Surrogate-model predictions

With ML-predicted HSE06, we obtain for B on Al's site next to interstitial Be in theta-Al2O3 a binding energy for B_Al(0) + Be_i(0) → B_Al–Be_i(0) of 1.09 eV.